# Values estimated by a neural network for known or invented materials

ML-r2SCAN+rVV10 with HSE06 band edges predicts that the NbS2/1L WSi2N4 junction (remark: this method failed a lab check) has an electron barrier of 2.39 eV.
ML-HSE06 gives As2 Ca1 F18 P2 in P4/mbm, #127 a predicted band gap of 7.81 eV.
ML-r2SCAN predicts that Ca2 In1 Ir2 Sn3 in Cm, #8 has a bulk modulus of 81 GPa.
ML-r2SCAN+rVV10 with HSE06 band edges gives SrTe (100) deposited on Zn3Mo2O9 (001) a valence offset (film less substrate) of 2.60 eV.
ML-r2SCAN+rVV10 predicts that amorphous Zr55Nb33Hf12 oxide (remark: a learned potential made the glass) has a density of 5.66 g/cm³.
ML-r2SCAN+D3 predicts that a-Ge22Se63Si15 (remark: a learned potential made the glass) has a predicted gap without tail states of 1.87 eV.
ML-r2SCAN predicts that Al3 Ga1 Ni4 in R-3m, #166 has a predicted band gap of 0.00 eV.
ML-r2SCAN+D3 predicts that a-Ge22Se8Si46Te24 (remark: a learned potential made the glass) has a formation energy of -0.03 eV/atom.